Rough figures, taken from calculations and perturbed at random

approximate HSE06 gives Mg on Al's site next to a vacancy of Al in α-Al2O3 (remark: Mg_Al–v_Al(+2) can rearrange into a lower defect; the host may rearrange around Mg_Al–v_Al(+2); Mg_Al–v_Al(+1) can rearrange into a lower defect; the host may rearrange around Mg_Al–v_Al(+1); Mg_Al–v_Al can rearrange into a lower defect) a location of ε(+2/+1) above the valence band edge of 0.51 eV.

approximate HSE06 predicts that a single Nb atom replacing Zr and Sr substituting for Zr side by side in monoclinic ZrO2 (remark: the host may rearrange around Nb_Zr–Sr_Zr(+1)) has a transition level above valence band (+1/-1) of 1.04 eV.

approximate HSE06 gives F on O's site next to a vacancy of Ge in rutile GeO2 (remark: F_O–v_Ge(+2) can rearrange into a lower defect; the host may rearrange around F_O–v_Ge(+2); a lower state of F_O–v_Ge(+2) may be missing; F_O–v_Ge(+1) can rearrange into a lower defect; the host may rearrange around F_O–v_Ge(+1); F_O–v_Ge can rearrange into a lower defect) a location of ε(+2/+1) above the valence band edge of 0.47 eV.

approximate HSE06 predicts that a complex of a N_O substitution and Si replacing a La atom in hexagonal La2O3 has a ε(+2/0) referenced to the valence band edge of 2.3 eV.

approximate HSE06 predicts that the Ca_Hf substitutional defect with a vacancy on the O sublattice as its nearest neighbour in monoclinic HfO2 has a -1/-2 thermodynamic level (from VBM) of 4.64 eV.

approximate HSE06 gives O on C's site in 4H-SiC in P63mc a (+1/0) level measured from the valence band maximum of 2.68 eV.

approximate HSE06 gives a V_N vacancy paired with interstitial H in c-BN (remark: the atom fills the vacancy; v_N–H_i can rearrange into a lower defect) an energy of the +2/+1 transition above the valence band top of 3.37 eV.

approximate HSE06 predicts that the Ca_Al-Li_Al complex in wurtzite AlN in P63mc (remark: the host may rearrange around Ca_Al–Li_Al(+1)) has a transition level above valence band (+1/0) of 0.39 eV.